Estimated by a model fitted to DFT

Compound & Theory & Remark & Work of separation [J m⁻²] \\
\hline
t-HfO$_{2}$(100) with a hexagonal Ti$_{3}$Se$_{4}$(10-10) overlayer & surrogate r2SCAN+rVV10 & this method failed a lab check: work of separation & 1.7 \\
tetragonal TiAl$_{3}$(001) with an orthorhombic PtSi(011) overlayer & surrogate r2SCAN+rVV10 & - & 2.9 \\
P63/mmc Pm(0001) on Pm-3n Nb3Ge(111) & surrogate r2SCAN+rVV10 & - & 3.1 \\
I4/mmm TaNi2(001) on Pm-3m TmTl(110) & surrogate r2SCAN+rVV10 & - & 3.3 \\
orthorhombic LaAsTe(001) with an orthorhombic In$_{4}$Se$_{3}$(010) overlayer & surrogate r2SCAN+rVV10 & - & 0.4 \\
monoclinic Cu$_{2}$SiS$_{3}$(010) with a 3C-Ag(111) overlayer & surrogate r2SCAN+rVV10 & this method failed a lab check: work of separation & 1 \\
Pm-3m PrMg(100) on P4/nmm CuMnAs(001) & surrogate r2SCAN+rVV10 & - & 2.7 \\
NiAs-type RhTe(10-10) with a cubic Ir(111) overlayer & surrogate r2SCAN+rVV10 & - & 2.3 \\
tetragonal CoPt(101) with a cubic LuMg(100) overlayer & surrogate r2SCAN+rVV10 & - & 4 \\
hexagonal Hf(10-10) with a hexagonal NbB$_{2}$(10-11) overlayer & surrogate r2SCAN+rVV10 & - & 4 \\
hexagonal SrPd$_{5}$(10-10) with a B2 YbIn(110) overlayer & surrogate r2SCAN+rVV10 & - & 3.7 \\
cubic Rb$_{2}$S(111) with a tetragonal ThOS(001) overlayer & surrogate r2SCAN+rVV10 & - & 0.2 \\
P63/mmc Tc(10-10) on P63/mmc MnSb(10-11) & surrogate r2SCAN+rVV10 & - & 3.3 \\
cubic HfC(100) with a hexagonal Nb$_{5}$N$_{6}$(10-10) overlayer & surrogate r2SCAN+rVV10 & - & 2.5 \\
P63/mmc PtSn(10-10) on P4/nmm BiOF(001) & surrogate r2SCAN+rVV10 & this method failed a lab check: work of separation & 0.4 \\
hexagonal NbN(10-12) with a hexagonal VB$_{2}$(10-12) overlayer & surrogate r2SCAN+rVV10 & - & 6.6 \\